Estimates from a network trained on simulations for materials that may not exist (not first-principles results)

With ML-r2SCAN+rVV10, we obtain for a ZnGeAs₂(101) [I4̄2d]/TeO₂(101) [P4₁2₁2] junction (remark: this method failed a lab check) an ideal work of separation of 0.60 J/m^2.